Properties predicted by machine learning for real and hypothetical materials (not calculations)

ML-r²SCAN+rVV10 with HSE06 band edges run on Hf3Si2(110) [P4/mbm] contact to La2O3(110) [Ia-3] (remark: this method failed a lab check) finished: n-type SBH = 0.8 eV
ML-r²SCAN+U run on monoclinic O7 Sn2 Ta2 in C2/m, No. 12, temp. 300 K finished: lattice thermal conductivity κl in the absence of isotopic disorder = 1.7 W/(m K)
ML-hybrid DFT (HSE06) run on C26H34N4 in P-1 finished: high-frequency dielectric constant = 2.9
ML-r²SCAN+rVV10 with HSE06 band edges run on Mg2P2Se6 in R-3, Mg vacancy, in the growth that favours it most (remark: further charges may be stable) finished: defect formation energy at mid-gap = 0.3 eV
ML-DFT (r2SCAN) run on orthorhombic Bi1 Pd9 Sb4 Sc1 Ta4 in Pmmm, No. 47 finished: ħω_p = 3.7 eV
ML-DFT (r2SCAN) run on K3La3Bi2Te3S6 in P-1, at 300 K finished: lattice thermal conductivity κl in the absence of isotopic disorder = 1.1 W/(m K)
ML-DFT (r2SCAN) run on a-ZrO2 with a crystalline Ir3Ni overlayer (remark: a learned potential made the glass; this method failed a lab check) finished: WF_eff = 4.9 eV
ML-DFT (r2SCAN) run on orthorhombic Ga2 Th1 Ti3 (201) in Cmmm, No. 65 finished: surface energy γ = 1.6 J/m²
ML-DFT (r2SCAN) run on cubic Nb in Im-3m, No. 229, isolated La solute atom finished: solution energy relative to the elemental solute = 2.0 eV
ML-DFT (r2SCAN) run on hexagonal Fe6 In1 Sn6 (10-11) in P6/mmm, No. 191 finished: work function φ = 4.4 eV
ML-DFT (r2SCAN) run on tetragonal B2 Cu5 V1 Y2 in P4/mbm, No. 127 finished: ħω_p = 2.5 eV
an ML model of a dielectric-dependent hybrid + SOC run on NaTa0.5Nb0.5O3/BaZr0.5Ti0.5O3 on LaScO3(001) (remark: this method failed a lab check) finished: valence band offset of NaTa0.5Nb0.5O3 with respect to BaZr0.5Ti0.5O3 = 0.2 eV
ML-r²SCAN+rVV10 with HSE06 band edges run on Sc2S3(001) [Fddd]/Na3AgO2(112) [Ibam] interface finished: valence band offset of Sc2S3 with respect to Na3AgO2 = -0.2 eV
ML-r²SCAN+rVV10 run on Zr(0001) on top of AlPO4(10−12) (remark: this method failed a lab check) finished: W_sep = 1.8 J/m²
ML-r²SCAN with hybrid band edges run on a-CaZnO2/WS2 monolayer insulator-semiconductor interface (remark: a learned potential made the glass; this method failed a lab check) finished: CBO (CaZnO2 relative to WS2) = 1.8 eV
ML-DFT (r2SCAN) run on cubic B1 K1 Mg1 O3 in P213, No. 198 (remark: without LO-TO splitting) finished: ω_max(Γ) = 1352 1/cm
ML-DFT (r2SCAN) run on orthorhombic F13 Gd2 Na2 Sr1 Tl1 in Aem2, No. 39 finished: electronic contribution to the dielectric constant from r2SCAN = 2.5
ML-r²SCAN+rVV10 run on tetragonal Ba2 Pt1 S4 in P42/ncm, No. 138 finished: G = 20 GPa
ML-r²SCAN+rVV10 run on Fe(110) on top of W2C(111) (remark: this method failed a lab check) finished: W_sep = 4.0 J/m²
ML-r²SCAN+rVV10 run on ScSb in Pm-3m, (211) surface finished: work function φ = 4.1 eV
ML-r²SCAN+rVV10 run on CdZnTe2(100) [P-4m2] [zincblende (110)] on Si2N2O(010) [Cmc21] (remark: this method failed a lab check) finished: W_sep = 0.8 J/m²
ML-DFT (r2SCAN) run on Co21Fe45Ta29Y5 metallic glass (remark: a learned potential made the glass; the modulus is about 15% above a fully relaxed glass's) finished: Young's modulus (Y) = 136 GPa
ML-hybrid DFT (HSE06) run on triclinic Ac2 As1 F1 Te1 in P1, No. 1 finished: estimated band-gap energy = 1.5 eV
ML-hybrid DFT (HSE06) run on CuHg2InTe4 in I-42m finished: estimated band-gap energy = 0.5 eV